Surrogate-model predictions

P6$_{3}$/mmc Mg(10$\bar{1}$1)/I$\bar{4}$2d AgInSe$_{2}$(103) stack / surrogate r2SCAN+rVV10 (remark: this method failed a lab check: work of separation) / work of separation 1.37 J/m²
Pm-3m NdCd(111) on Pm-3m HoTl(110) / surrogate r2SCAN+rVV10 / work of separation 1.95 J/m²
CuAu(101) on Sr-ended SrMoO3(001) (cubic perovskite structure) / surrogate r2SCAN+rVV10 (remark: this method has passed no lab check, and failed one on pairs that react) / work of separation 1.35 J/m²
La(001) on ZrC(001) (rock salt structure) / surrogate r2SCAN+rVV10 (remark: this method has passed no lab check, and failed one on pairs that react) / work of separation 1.98 J/m²